Surrogate-model predictions

At the ML-predicted r2SCAN+rVV10 level, Cd(0001) on LaInO3(001) (orthorhombic perovskite structure) (remark: this method failed a lab check: a work of adhesion's change between two substrates) shows a work of separation of 0.72 J/m². At the ML-predicted r2SCAN+rVV10 level, P-6m2 MoC(10-10) on I4/mmm Ca4P2O(110) (remark: this method failed a lab check: work of separation) shows a work of separation of 1.14 J/m². According to ML-predicted r2SCAN+rVV10, cubic LaAlO₃(110)/YAlO₃(100) has a work of separation of 3.75 J/m². According to ML-predicted r2SCAN+rVV10, P213 PtAl(110) on Fm-3m ZrC(100) has a work of separation of 2.64 J/m². According to ML-predicted r2SCAN+rVV10, Al(111) on Mo-ended SrMoO3(001) (cubic perovskite structure) (remark: this method has passed no lab check, and failed one on pairs that react) has a work of separation of 1.85 J/m². According to ML-predicted r2SCAN+rVV10, Au(111)/Ta₅Ge₃(101) has a work of separation of 3.12 J/m². At the ML-predicted r2SCAN+rVV10 level, SiC₂N₄(110)/SnSe₂(0001) shows a work of separation of 0.11 J/m². According to ML-predicted r2SCAN+rVV10, K₃AuO(110)/K₂Se₃(100) has a work of separation of 0.61 J/m².